Rough figures, taken from calculations and perturbed at random

crystal; space group; system; functional; remark; result
4H-SiC; -; Sc on Si's site next to a vacancy of Si; approximate HSE06; "Sc_Si–v_Si(-2) can rearrange into a lower defect; Sc_Si–v_Si(-3) can rearrange into a lower defect; Sc_Si–v_Si can rearrange into a lower defect"; position of the -2/-3 level above the VBM 2.12 eV
zinc-blende GaAs; -; nearest-neighbor pair of a Ga atom occupying an As site and C at an As site; approximate HSE06; -; transition level for -1/-2 relative to the VBM 0.9 eV
HfZrO4; Pc; substitutional La on the Hf site next to the Ti_Hf substitutional defect, an ordered alloy; approximate HSE06; -; charge-conserving binding energy for La_Hf(-1) + Ti_Hf(-2) → La_Hf–Ti_Hf(-3) -0.18 eV
wurtzite AlN; -; single C atom replacing N with Ge substituting for Al as its nearest neighbour; approximate HSE06; -; thermodynamic charge transition level (+1/0) from the valence band 0.8 eV
beta-Ga2O3; C2/m; Zn at a Ga site beside Be on the Ga site; approximate HSE06; -; ε(-1/-2) above the valence band maximum 1.74 eV
cubic Y2O3; -; complex of Ca occupying one Y site and the H interstitial at nearest-neighbour separation; approximate HSE06; the host may rearrange around Ca_Y(+1); binding energy (Fermi level at the host's own trapped hole's level) 0.13 eV
diamond (C); -; substitutional nitrogen on the carbon sublattice paired with a vacant carbon site; approximate HSE06; -; transition level above valence band (-1/-2) 5.2 eV
rhombohedral LaAlO3; -; H interstitial in the -1 charge state; approximate HSE06; -; migration barrier (within the (0 0 1) plane) 0.92 eV
zircon, ZrSiO4; -; single N atom replacing O next to a single O vacancy; approximate HSE06; N_O–v_O(+1) has rearranged away from the named sites; energy released by the reaction N_O(-1) + v_O(+2) → N_O–v_O(+1) 1.26 eV
monoclinic ZrO2; P21/c; complex of Cl substituting for O and an interstitial O atom at nearest-neighbour separation; approximate HSE06; "Cl_O–O_i(+5) has rearranged away from the named sites; the host may rearrange around Cl_O–O_i(+5); Cl_O–O_i(+5) may not be converged; the host may rearrange around Cl_O(+3)"; equilibrium binding energy at the host's own trapped hole's level -0.2 eV
α-quartz SiO2; -; Ge on the Si site paired with P replacing a Si atom; approximate HSE06; -; equilibrium binding energy at the valence band's top 0.18 eV
bulk hexagonal BN; -; Mg on B's site next to Mg on B's site; approximate HSE06; Mg_B–Mg_B can rearrange into a lower defect; fixed-charge binding energy (q = 0) 2.81 eV